Machine-learning estimates, not calculations

| Crystal | Case | Method | Energy gain upon F_i(-1) + K_i(+1) → F_i–K_i(0) [eV] |
|---|---|---|---|
| m-HfO2 | nearest-neighbor pair of an extra, interstitial K atom and a F_i interstitial | ML-predicted HSE06 | 0.68 |